Values estimated by a neural network for known or invented materials (not calculations)

We ran ML-r²SCAN+rVV10 on HgF2(110) (Fm-3m) deposited on YF3(010) (Pnma) (remark: this method failed a lab check) and found that its W_sep is 0.87 J/m2. We ran ML-r²SCAN+rVV10 on MoP(10-10) (P-6m2) deposited on K2SO4(010) (Pnma) (remark: this method failed a lab check) and found that its W_sep is 0.38 J/m2. We ran ML-r²SCAN+rVV10 on Pnma LaCrO3(001) on R-3m KPrS2(10-14) (remark: this method failed a lab check) and found that its W_sep is 0.91 J/m2. We ran ML-r²SCAN+rVV10 on BaO2(001) (I4/mmm) deposited on ScNiSb(100) (F-43m) (remark: this method failed a lab check) and found that its W_sep is 1.90 J/m2.